Approximate values from a learned model for possibly hypothetical materials

With ML-DFT-r2SCAN, we obtain for CsRbAgPb in P21/m an electron effective mass of 0.54 m_e.
With ML-DFT-r2SCAN, we obtain for CaZn16TePb2O38 in P-1 a predicted band gap of 1.38 eV.